Values estimated by a neural network for real and hypothetical materials.

When CrZnMg₂N₄ in I4̄2m, #121 is calculated with ML-r²SCAN, the largest energy harvesting figure of merit e31,f²/ε is 3.37 GPa.
When TiMg₂ON₂ in Cmc2₁, #36 is calculated with ML-r²SCAN, the largest energy harvesting figure of merit e31,f²/ε is 23.01 GPa.
When BeMgTeO in R3m, #160 is calculated with ML-r2SCAN+rVV10 and r2SCAN, the largest energy harvesting figure of merit e31,f²/ε is 2.23 GPa.
We ran ML-r²SCAN on Bi2MgOsO6 in R3 and found that its largest energy harvesting figure of merit e31,f²/ε is 23.60 GPa.
We ran ML-r²SCAN on SrZnNi2S2O2 in P21 and found that its largest energy harvesting figure of merit e31,f²/ε is 1.87 GPa.
We ran ML-r²SCAN on Ag2CdSiTe4 in I-42m and found that its largest energy harvesting figure of merit e31,f²/ε is 0.11 GPa.
When Al₅AgSe₈ in P4̄2m, #111 is calculated with ML-r2SCAN+rVV10 and r2SCAN, the largest energy harvesting figure of merit e31,f²/ε is 0.26 GPa.
When SiAg2SnHgS6 in P-42m is calculated with ML-r²SCAN, the largest energy harvesting figure of merit e31,f²/ε is 2.55 GPa.
When CrNa₃O₄F in P4̄3m, #215 is calculated with ML-r²SCAN, the largest energy harvesting figure of merit e31,f²/ε is 4.91 GPa.
We ran ML-r²SCAN on GaInZnSeS₃ in P1, #1 and found that its largest energy harvesting figure of merit e31,f²/ε is 0.81 GPa.
We ran ML-r²SCAN on AlGaMgTeSe₃ in P1, #1 and found that its largest energy harvesting figure of merit e31,f²/ε is 0.48 GPa.
When CsLiMgH4 in P21 is calculated with ML-r²SCAN, the largest energy harvesting figure of merit e31,f²/ε is 0.76 GPa.
When CdCaSrP₂ in Cmc2₁, #36 is calculated with ML-r2SCAN+rVV10 and r2SCAN, the largest energy harvesting figure of merit e31,f²/ε is 5.45 GPa.
When AlIr₂Hf₂Sb in I4̄2d, #122 is calculated with ML-r²SCAN, the largest energy harvesting figure of merit e31,f²/ε is 0.41 GPa.
We ran ML-r²SCAN on Y₁₁Au₅O₂₄ in P1, #1 and found that its largest energy harvesting figure of merit e31,f²/ε is 1.05 GPa.
We ran ML-r2SCAN+rVV10 and r2SCAN on Ca2Hg3Se4S in Cc and found that its largest energy harvesting figure of merit e31,f²/ε is 2.83 GPa.